Estimates for ideal, clean interfaces

Calculations on TmIn3(100) [Pm-3m] on top of CuRhO2(10-14) [R-3m] with ML-r2SCAN+rVV10 (remark: this method failed a lab check: work of separation) yield a work of separation of 3.28 J/m². Calculations on Nb3Al2C(110) [P4_132] on top of PtAl(110) [P2_13] with ML-r2SCAN+rVV10 yield a work of separation of 4.21 J/m². With ML-r2SCAN+rVV10, we obtain for TmIn3(111) [Pm-3m] on top of AuSn(10-11) [P6_3/mmc] a work of separation of 1.73 J/m². Calculations on CaSO4(010) [Cmcm] on top of BAs(100) [F-43m] with ML-r2SCAN+rVV10 yield a work of separation of 0.57 J/m². With ML-r2SCAN+rVV10, we obtain for Pt3Sn(111) on LaInO3(010) (orthorhombic perovskite structure) (remark: this method failed a lab check: a work of adhesion's change between two substrates) a work of separation of 1.95 J/m². With ML-r2SCAN+rVV10, we obtain for YSb(100) [Fm-3m] on top of Ta4N5(001) [I4/m] a work of separation of 1.2 J/m². Calculations on AgInS2(110) [I-42d] on top of CaSnO3(10-14) [R-3] with ML-r2SCAN+rVV10 yield a work of separation of 1.11 J/m². With ML-r2SCAN+rVV10, we obtain for VRh3(110) [Pm-3m] on top of Cu2SiSe3(010) [Cc] (remark: this method failed a lab check: work of separation) a work of separation of 3.44 J/m². With ML-r2SCAN+rVV10, we obtain for Ir(100) [Fm-3m] on top of ZrO2(11-1) [P2_1/c] (remark: this method failed a lab check: work of separation) a work of separation of 1.64 J/m². With ML-r2SCAN+rVV10, we obtain for MoGe2(001) [Pnma] on top of Ru(0001) [P6_3/mmc] a work of separation of 4.19 J/m². With ML-r2SCAN+rVV10, we obtain for TaIr3(100) [Pm-3m] on top of Rb2S3(110) [Cmc2_1] (remark: this method failed a lab check: work of separation) a work of separation of 1.96 J/m². Calculations on YScO3(100) [Pnma] on top of YPtSb(110) [F-43m] with ML-r2SCAN+rVV10 yield a work of separation of 1.25 J/m². Calculations on PdS(110) [P4_2/m] on top of YNiBi(110) [F-43m] with ML-r2SCAN+rVV10 yield a work of separation of 1.89 J/m². With ML-r2SCAN+rVV10, we obtain for Nd2O2S(0001) [P-3m1] on top of HgF2(111) [Fm-3m] a work of separation of 1.74 J/m². With ML-r2SCAN+rVV10, we obtain for NbSi2(0001) [P6_222] on top of TlBr(110) [Pm-3m] (remark: this method failed a lab check: work of separation) a work of separation of 0.95 J/m². Calculations on Pm-3m ScPd3(100) on Pmc21 AlInN2(100) [wurtzite (11-20)] with ML-r2SCAN+rVV10 (remark: this method failed a lab check: work of separation) yield a work of separation of 3.67 J/m².